Within ML-r2SCAN+rVV10, ML WSe2 supported on IrTe2 is found to have an unrelaxed work of separation W_sep of 0.32 J m-2.

Within ML-r2SCAN+rVV10, Sr(001) on NbN(001) (remark: this method failed a lab check) is found to have an ideal work of separation (W_sep) of 1.08 J m-2.

Within ML-r2SCAN+rVV10, Fm-3m La(111) on Fm-3m LaN(100) (remark: this method failed a lab check) is found to have a separation work of 1.58 J m-2.

Within ML-r²SCAN, BaSrZn15Pd2 (P-62m, hexagonal) is found to have an enthalpy of formation of -0.24 eV per atom.